Machine-learning estimates, not calculations

monoclinic HfO2 (P21/c), N on O's site next to interstitial Co by ML-predicted HSE (remark: shallow levels aren't counted) => (7+/6+) CTL above the VBM 0.44 eV